Machine-learning estimates, not calculations

Crystal, Case, Theory, Remark, Energy of the +2/+1 transition below the conduction band bottom [eV]
"Hf0.5Zr0.5O2 in hafnia's polar orthorhombic form, with Hf and Zr in alternate (001) planes", interstitial Li atom paired with substitutional Ta on the Hf site at nearest-neighbour distance, ML-estimated HSE06, shallow levels aren't counted, 1.13